Approximate values: calculated results with some random noise added.

Here the hole barrier height for TiSi on top of Si (100), with segregated Ca (remark: this method failed its lab check) is given by approximate r²SCAN with HSE06 band edges as about 0.79 eV.
For Sn substituting for Ge or Si at the Ge/Si(001) heterointerface (areal density 0.84 × 10¹⁴ cm⁻²), approximate DFT-r2SCAN gives the solute segregation energy ΔE_seg referenced to a bulk-like site in Ge as -0.04 eV.
Approximate DFT-r2SCAN predicts the Em (3D) for migration of the K interstitial in InP (F-43m, zinc-blende, q=+1) to be about 1.61 eV.
The approximate DFT-HSE06 pairing energy (positive = bound) for neutral defects for the (In_{Sn} + Nb_{Sn}) complex in rutile O2Sn (P42/mnm) is 2.59 eV.
Q: What is the approximate DFT-HSE06 pairing energy (positive = bound) for neutral defects for the (Al_{In} + Zr_{In}) complex in c-In2O3? A: -0.24 eV.
If you need the VBM of β-Ga2O3 relative to β-AlGaO3 for the β-Ga2O3/β-AlGaO3 interface, strained to β-AlIn0.25Ga0.75O3 (−201) (remark: this method failed a lab check: barrier for holes), approximate dielectric-dependent hybrid+SOC gives about 0.3 eV.
Method: approximate r²SCAN+rVV10 with HSE06 band edges; property: CBM of MoSSe relative to ZrSe2; structure: the MoSSe/ZrSe2 vdW heterojunction; value: 0.96 eV.
The value we adopt for the approximate DFT-HSE06 pairing energy (positive = bound) for neutral defects of the (Be_{B} + V_{N}) complex in h-BN is about 5.8 eV.
Estimated pairing energy (positive = bound) for (Sb_{Si}-C_{i})^{1-} formed from Sb_{Si}^{1+} + C_{i}^{1-} + e⁻ for the (Sb_{Si} + C_{i}) complex in diamond cubic Si (approximate DFT-HSE06): 1.17 eV.
The approximate r²SCAN+rVV10 with HSE06 band edges number for the CBM of AgGaTe2 relative to Si3Ge of I-42d AgGaTe2(101) on P-4m2 Si3Ge(112) [diamond structure (110)] is about 0.5 eV.
The value we adopt for the approximate DFT-r2SCAN Em (3D) of migration of the Br interstitial in TeZn (F-43m, zinc-blende, q=+1) (remark: The final single points moved r2SCAN's barrier by -0.15 eV, so it depends on the k-points, or on which electronic state a run finds) is 0.63 eV.
In this work, the VBM of PtSe2 relative to WSTe for the WSTe/PtSe2 vdW heterojunction (remark: this method failed a lab check: barrier for holes) at the approximate r²SCAN+rVV10 with HSE06 band edges level is -0.83 eV.
